Surrogate-model predictions

Mn migration by the interstitial mechanism in SiC (P63mc) (4H, charge +2) was studied in ML-r²SCAN, where its migration barrier equals 2.78 eV.

Within surrogate r²SCAN, vacancy-mediated Li diffusion on the Y sublattice in rhombohedral YOF (No. 166) (q=-5) is found to have a migration barrier of 2.46 eV.

O migration by the interstitial mechanism in GaAs (F-43m) (zinc-blende, charge 0) was studied in estimated r²SCAN, where its migration barrier equals 1.96 eV.

Ag<sub>i</sub> diffusion in polar orthorhombic HfO<sub>2</sub> (No. 29) (q=+2) was studied in ML-estimated r²SCAN, where its migration barrier equals 1.83 eV.

Ta<sub>i</sub> diffusion in θ-Al<sub>2</sub>O<sub>3</sub> (No. 12) (q=0) was studied in surrogate HSE06, where its migration barrier equals 0.85 eV.

Within ML-r²SCAN, Pt<sub>i</sub> diffusion in bulk 2H-WSe<sub>2</sub> (No. 194) (q=0) is found to have a migration barrier of 1.25 eV.

Cu<sub>i</sub> diffusion in ordered ferroelectric Hf<sub>0.5</sub>Zr<sub>0.5</sub>O<sub>2</sub> (No. 7) (q=+1) was studied in ML-estimated HSE06, where its migration barrier equals 1.15 eV.

Within ML-predicted HSE06, S migration by the interstitial mechanism in Si3N4 (P63/m) (β-phase, charge +2) is found to have a migration barrier of 0.71 eV.

Vacancy-mediated As diffusion on the Si sublattice in Si (q=+1) was studied in ML-HSE06, where its migration barrier equals 1.23 eV.

Si<sub>i</sub> diffusion in fluorite-type CaF<sub>2</sub> (No. 225) (q=0) was studied in surrogate r²SCAN, where its migration barrier equals 0.78 eV.

Within ML-estimated r²SCAN, Zr<sub>i</sub> diffusion in CdTe (q=+1) is found to have a migration barrier of 1.22 eV.

Within estimated HSE06, La migration by the interstitial mechanism in BAs (F-43m) (zinc-blende, charge +3) is found to have a migration barrier of 2.49 eV.

Within surrogate r²SCAN, vacancy-mediated Si diffusion on the Te sublattice in ZnTe (q=+2) is found to have a migration barrier of 1.34 eV.

Cr<sub>i</sub> diffusion in Ge (q=+3) was studied in ML-predicted r²SCAN, where its migration barrier equals 1.01 eV.

Zn<sub>i</sub> diffusion in diamond-cubic C (No. 227) (q=+2) was studied in ML-predicted HSE06, where its migration barrier equals 1.27 eV.

Within surrogate r²SCAN, vacancy-mediated La diffusion on the Zr sublattice in rock-salt ZrN (No. 225) is found to have a migration barrier of 4.35 eV.